However they are worded, all statements below give machine-learned estimates of the named method's results, not calculations or measurements. Some random noise has been added.

ML-estimated r2SCAN+rVV10 | Nb(110) in contact with MgO(001) (rock salt structure) across an interface containing 8.5 atoms of B per square nanometre (remark: this method failed a lab check: a work of adhesion's change between two substrates) | impurity-modified work of separation | about 1.0 J/m2
The ML-estimated HSE06 number for the binding energy (neutral pair relative to its separate neutral parts, positive if bound) of the nearest-neighbour pair of Te occupying one Sb site and Sc on the Ga sublattice in zinc-blende GaSb is 0.97 eV.
According to ML-estimated r2SCAN, the segregation energy for an interface between ZrSi and Ge(001) containing S substituting for Ge (remark: an idealized interface) equals about -3.1 eV.
The ML-estimated HSE06 prediction for the binding energy (energy released when two neutral defects form a neutral pair) of one vanadium atom in an interstitial position and substitutional Ba on the Sn site in adjacent positions in the SnO (P4/nmm) lattice is -0.18 eV.
For a system consisting of silicon containing an extra Cr atom between lattice sites attached to the dopant-decorated vacancy N3V (remark: all defects neutral), the ML-estimated HSE06 stepwise interstitial binding energy is about 1.19 eV.
Result for one C atom in an interstitial position at an interface site in the YTe (relaxed from COD 9008769)/Si(111) stack (remark: an idealized interface), ML-estimated r2SCAN level, bulk-to-interface segregation energy: about -1.95 eV.
With exchange and correlation described by ML-estimated HSE06, the pair stabilization energy (energy saved by combining two neutral defects into a neutral complex) for a single Nb interstitial immediately neighbouring an interstitial C atom in SiGe, ordered as zinc blende (the real alloy is random) is 1.62 eV.
For the Sr_Ga substitutional defect immediately neighbouring Co at an interstitial site in In0.5Ga0.5As, with In and Ga in alternate (001) planes (the real alloy is mostly random), the ML-estimated HSE06 pair binding energy (neutral charge states, negative if unbound) is 1.2 eV.
Question: For a pair of adjacent defects in Si comprising substitutional Mn and the Ag_Si substitutional defect, what is the pair stabilization energy (energy saved by combining two neutral defects into a neutral complex) in ML-estimated HSE06? Answer: -0.01 eV.
